Machine-learning estimates, not calculations

Pnma Ir2Si(010) on R3m RbIO3(11-20) was studied in ML-estimated r2SCAN+rVV10 (remark: this method failed a lab check: work of separation), where its ideal work of separation (W_sep) equals 1.06 J m⁻².
Within ML-estimated r2SCAN+rVV10, the tetragonal Y2BiO2 (101)/α-Pt2Si (101) interface is found to have an ideal work of separation (W_sep) of 1.47 J m⁻².
the tetragonal SrAu2O4 (112)/cubic ScAuSn (110) interface was studied in ML-estimated r2SCAN+rVV10, where its ideal work of separation (W_sep) equals 3.44 J m⁻².
Within ML-estimated r2SCAN+rVV10, the orthorhombic AuSn4 (001)/cubic CoSi2 (111) interface is found to have an ideal work of separation (W_sep) of 1.7 J m⁻².
Within ML-estimated r2SCAN+rVV10, the hexagonal TaB2 (10-11)/cubic RhSi (100) interface is found to have an ideal work of separation (W_sep) of 2.82 J m⁻².
the orthorhombic Al4CO4 (110)/trigonal La2O3 (0001) interface was studied in ML-estimated r2SCAN+rVV10, where its ideal work of separation (W_sep) equals 1.54 J m⁻².
Within ML-estimated r2SCAN+rVV10, the cubic TiN (100)/orthorhombic V3B4 (112) interface is found to have an ideal work of separation (W_sep) of 2.13 J m⁻².
Within ML-estimated r2SCAN+rVV10, the tetragonal MoSi2 (001)/B20 PdGa (100) interface is found to have an ideal work of separation (W_sep) of 2.57 J m⁻².
I4/mcm Zr2Si(101) on Fm-3m Au(100) was studied in ML-estimated r2SCAN+rVV10, where its ideal work of separation (W_sep) equals 3.45 J m⁻².
Within ML-estimated r2SCAN+rVV10, P4/mmm CoPt(101) on R-3c Al2O3(0001) (remark: this method failed a lab check: work of separation) is found to have an ideal work of separation (W_sep) of 1.64 J m⁻².
the cubic Mo3Si (100)/tetragonal BaTe2 (101) interface was studied in ML-estimated r2SCAN+rVV10 (remark: this method failed a lab check: work of separation), where its ideal work of separation (W_sep) equals 2.32 J m⁻².
Within ML-estimated r2SCAN+rVV10, the hexagonal WB2 (0001)/bcc Cs (110) interface is found to have an ideal work of separation (W_sep) of 1.19 J m⁻².
the CrB-type NiB (111)/orthorhombic CsS (101) interface was studied in ML-estimated r2SCAN+rVV10 (remark: this method failed a lab check: work of separation), where its ideal work of separation (W_sep) equals 0.44 J m⁻².
the orthorhombic HfSi2 (001)/orthorhombic PbO (100) interface was studied in ML-estimated r2SCAN+rVV10 (remark: this method failed a lab check: work of separation), where its ideal work of separation (W_sep) equals 0.51 J m⁻².
the hexagonal WC (10-10)/rhombohedral TlBiTe2 (10-14) interface was studied in ML-estimated r2SCAN+rVV10 (remark: this method failed a lab check: work of separation), where its ideal work of separation (W_sep) equals 1 J m⁻².
Within ML-estimated r2SCAN+rVV10, Fddd TiSi2(111) on Fm-3m ScSe(100) is found to have an ideal work of separation (W_sep) of 1.21 J m⁻².
the c-BN (110)/rhombohedral NaHF2 (11-20) interface was studied in ML-estimated r2SCAN+rVV10, where its ideal work of separation (W_sep) equals 0.74 J m⁻².
I41md TaP(001) on P-3m1 Sc2C(0001) was studied in ML-estimated r2SCAN+rVV10, where its ideal work of separation (W_sep) equals 3.22 J m⁻².
the pyrite-type RuSe2 (100)/cubic CrN (100) interface was studied in ML-estimated r2SCAN+rVV10, where its ideal work of separation (W_sep) equals 0.97 J m⁻².
Within ML-estimated r2SCAN+rVV10, P63/mmc Tm(10-11) on Fm-3m Rh2P(111) is found to have an ideal work of separation (W_sep) of 3.97 J m⁻².
the monoclinic TaSe3 (10-1)/hexagonal Zr (10-10) interface was studied in ML-estimated r2SCAN+rVV10, where its ideal work of separation (W_sep) equals 2.45 J m⁻².
Within ML-estimated r2SCAN+rVV10, Fd-3m LaPt2(110) on Pm-3m VRh3(100) is found to have an ideal work of separation (W_sep) of 3.75 J m⁻².
Within ML-estimated r2SCAN+rVV10, the bcc W (111)/hexagonal SrAg5 (10-10) interface is found to have an ideal work of separation (W_sep) of 2.76 J m⁻².
Within ML-estimated r2SCAN+rVV10, the hexagonal LaZn5 (10-10)/hexagonal MoN (10-11) interface is found to have an ideal work of separation (W_sep) of 2.69 J m⁻².
the orthorhombic RuB2 (001)/L12 ScRh3 (111) interface was studied in ML-estimated r2SCAN+rVV10, where its ideal work of separation (W_sep) equals 4.35 J m⁻².
a Ce (111) coating on N-terminated tungsten carbide-type TaN (10−12) was studied in ML-estimated r2SCAN+rVV10 (remark: this method has passed no lab check, and failed one on pairs that react), where its separation work equals 3.73 J m⁻².
the monoclinic InTaO4 (110)/zircon-type HfSiO4 (101) interface was studied in ML-estimated r2SCAN+rVV10, where its ideal work of separation (W_sep) equals 1.37 J m⁻².
the MAX-phase Ti2AlN (0001)/tetragonal Ta2B (101) interface was studied in ML-estimated r2SCAN+rVV10, where its ideal work of separation (W_sep) equals 4.64 J m⁻².
Within ML-estimated r2SCAN+rVV10, the cubic SrPd2 (100)/tetragonal Sr4As2O (001) interface (remark: this method failed a lab check: work of separation) is found to have an ideal work of separation (W_sep) of 1.36 J m⁻².
Within ML-estimated r2SCAN+rVV10, the orthorhombic ScSi (111)/bcc Nb (100) interface is found to have an ideal work of separation (W_sep) of 3.23 J m⁻².
Within ML-estimated r2SCAN+rVV10, the cubic Cu3TaSe4 (100)/cubic KZnF3 (100) interface is found to have an ideal work of separation (W_sep) of 0.65 J m⁻².
Within ML-estimated r2SCAN+rVV10, P6/mmm ScB2(10-11) on Im-3m Nb(110) is found to have an ideal work of separation (W_sep) of 4.07 J m⁻².